Ti2Zn6Cu16Ag3Au (Immm)
functional: ML-DFT-r2SCAN
E$_{form}$: -0.05 eV atom⁻¹

SnMn$_{2}$S$_{4}$ (Cmmm, no. 65)
functional: ML-DFT-r2SCAN
electronic dielectric constant: 7.15

SrVO$_{3}$/In$_{2}$AsP(001) Schottky contact
functional: ML-r²SCAN with HSE06 band edges
remark: this method failed a lab check
Schottky barrier height for electrons: -0.11 eV

Ni$_{3}$S$_{2}$(10$\bar{1}$1) deposited on CaIn$_{2}$P$_{2}$(0001)
functional: ML-r²SCAN+rVV10 with HSE06 band edges
remark: this method failed a lab check
Schottky barrier height for electrons: 1.18 eV

junction between In$_{0.25}$Al$_{0.75}$N and In$_{0.1875}$Al$_{0.625}$Ga$_{0.1875}$N grown on GaN(0001)
functional: ML-HSE06 + SOC
remark: this method failed a lab check
conduction band offset (In$_{0.1875}$Al$_{0.625}$Ga$_{0.1875}$N relative to In$_{0.25}$Al$_{0.75}$N): 0.09 eV

Ti$_{3}$Si (Pm$\bar{3}$m, no. 221), neutral Si vacancy, Si-rich
functional: ML-DFT-r2SCAN
energy of formation: 3.83 eV

RhSn/GaSb(110) Schottky contact
functional: ML-DFT-r2SCAN
interfacial energy γ: 0.55 J/m^2

NaNi6AgF12 (P4/mmm)
functional: ML-DFT-r2SCAN
m$_{h}$: 6.5 m_0